{"compound": "cubic ordered BaNa₀.₅Li₀.₅H₃", "space_group": "#221", "method": "ML-DFT-PBEsol", "shear modulus [GPa]": 25.8}
{"compound": "tetragonal SrAu₂Se₂", "space_group": "#139", "method": "ML-r2SCAN+rVV10", "shear modulus [GPa]": 11.8}
{"compound": "Pd3SiO8", "space_group": "R-3m", "method": "ML-DFT-r2SCAN", "shear modulus [GPa]": 62}
{"compound": "trigonal Y₆Nb₁₃B₉N₈", "space_group": "#164", "method": "ML-DFT-PBEsol", "shear modulus [GPa]": 149}
{"compound": "orthorhombic Sn₆O₅Gd₇", "space_group": "#38", "method": "ML-r2SCAN+U", "shear modulus [GPa]": 39.3}
{"compound": "V2Ni3Si", "space_group": "P63/mmc", "method": "ML-DFT-r2SCAN", "shear modulus [GPa]": 126}
{"compound": "hexagonal Ca₂Mg₃Zr₃Cr₂Se₅", "space_group": "#187", "method": "ML-r2SCAN+rVV10", "shear modulus [GPa]": 39.2}
{"compound": "trigonal Ti₃MnC₂As₂", "space_group": "#156", "method": "ML-DFT-PBEsol", "shear modulus [GPa]": 105}
{"compound": "orthorhombic Ni₅Zn₂", "space_group": "#66", "method": "ML-DFT-r2SCAN", "shear modulus [GPa]": 75}
{"compound": "monoclinic Zr₂V₃Si₄", "space_group": "#14", "method": "ML-DFT-r2SCAN", "shear modulus [GPa]": 123}
{"compound": "NaScPd2", "space_group": "Fm-3m", "method": "ML-DFT-r2SCAN", "shear modulus [GPa]": 24.5}
{"compound": "orthorhombic Ca₂InSi₂", "space_group": "#55", "method": "ML-DFT-r2SCAN", "shear modulus [GPa]": 35.9}
{"compound": "monoclinic Ca₂Si₂Ge₂Ru₇", "space_group": "#12", "method": "ML-DFT-r2SCAN", "shear modulus [GPa]": 69}
{"compound": "tetragonal SrNiAl₄", "space_group": "#139", "method": "ML-DFT-r2SCAN", "shear modulus [GPa]": 50}
{"compound": "hexagonal TiAuZn", "space_group": "#186", "method": "ML-DFT-r2SCAN", "shear modulus [GPa]": 48.4}
{"compound": "MnCo7Au2Se14", "space_group": "Pa-3", "method": "ML-r2SCAN+rVV10", "shear modulus [GPa]": 43.8}
{"compound": "Sr5Sc5Si3Sn10P2Au5", "space_group": "P4/mmm", "method": "ML-DFT-r2SCAN", "shear modulus [GPa]": 32.8}
{"compound": "monoclinic Ni₃Ti₂O₆", "space_group": "#12", "method": "ML-r2SCAN+U", "shear modulus [GPa]": 87}
{"compound": "rhombohedral SrSc₉SbS₁₄", "space_group": "#166", "method": "ML-DFT-r2SCAN", "shear modulus [GPa]": 32.9}
{"compound": "orthorhombic MgPd₄P₂", "space_group": "#65", "method": "ML-DFT-r2SCAN", "shear modulus [GPa]": 33.4}
{"compound": "tetragonal ZrSiBi", "space_group": "#129", "method": "ML-DFT-r2SCAN", "shear modulus [GPa]": 69}
{"compound": "Ca2PdIn", "space_group": "R3m", "method": "ML-r2SCAN+rVV10", "shear modulus [GPa]": 10.0}
{"compound": "rhombohedral KTi₄Te₈", "space_group": "#166", "method": "ML-r2SCAN+rVV10", "shear modulus [GPa]": 13.0}
{"compound": "trigonal SrCo₂PbS₄", "space_group": "#154", "method": "ML-r2SCAN+rVV10", "shear modulus [GPa]": 26.6}
{"compound": "tetragonal CeIrPtIn", "space_group": "#119", "method": "ML-DFT-r2SCAN", "shear modulus [GPa]": 44.1}
{"compound": "monoclinic Rb₂Tl₂SnTe₄", "space_group": "#15", "method": "ML-DFT-r2SCAN", "shear modulus [GPa]": 5.4}
{"compound": "monoclinic Al₁₇Co₃Ag₂Mo₂", "space_group": "#11", "method": "ML-DFT-PBEsol", "shear modulus [GPa]": 75}
{"compound": "orthorhombic La₂RhP", "space_group": "#38", "method": "ML-DFT-r2SCAN", "shear modulus [GPa]": 27.3}
{"compound": "orthorhombic Nb₃Sr₃B₄", "space_group": "#38", "method": "ML-DFT-r2SCAN", "shear modulus [GPa]": 32.8}
{"compound": "trigonal NaInP₂Se₆", "space_group": "#163", "method": "ML-DFT-r2SCAN", "shear modulus [GPa]": 10.5}
{"compound": "LuPt2O5F", "space_group": "C2221", "method": "ML-DFT-r2SCAN", "shear modulus [GPa]": 74}
{"compound": "rhombohedral CaMn₂Co₅", "space_group": "#166", "method": "ML-DFT-r2SCAN", "shear modulus [GPa]": 49.0}